## Pnma La2TiO5(001) on Pm-3m BaMoO3(111)
ML-r2SCAN+rVV10 results
remark: this method failed a lab check
work per unit area to separate the interface into two free surfaces: 2.42 J m⁻²

## amorphous SiO2/HfO2 with an oxide layer of 50% Ho and 50% Li
ML-r2SCAN results
remark: a learned potential made the glass; this method failed a lab check; the HfO2 is largely crystalline
ΔV<sub>th</sub>: -0.662 V

## BeMg<sub>3</sub>S<sub>4</sub> (space group P-43m), copper substitutional on beryllium (Cu<sub>Be</sub>)
ML-r2SCAN with HSE06 band edges results
remark: further charges may be stable
transition level ε(+/0) measured from the VBM: 0.63 eV

## Sr<sub>3</sub>WO<sub>6</sub> (tristrontium tungstate) (space group P2<sub>1</sub>/c), lanthanum substitutional on strontium (La<sub>Sr</sub>)
ML-r2SCAN with HSE06 band edges results
remark: further charges may be stable
transition level ε(+/0) measured from the VBM: 3.84 eV

## ZrAlB4 (space group Cmmm)
ML-r2SCAN results
shear modulus μ: 156 GPa

## V2Mn4Al3 (space group P-3m1), (01-11) surface
ML-r2SCAN results
surface formation energy: 2.01 J m⁻²

## Ba<sub>3</sub>BeTe<sub>4</sub> (space group Cc), interstitial tellurium (Te<sub>i</sub>), in the growth that favours it most
ML-r2SCAN+rVV10 with HSE06 band edges results
remark: further charges may be stable
defect formation energy at mid-gap: 1.01 eV

## Hf2B3C (space group Fmmm)
ML-r2SCAN results
predicted electronic band gap: 0.00 eV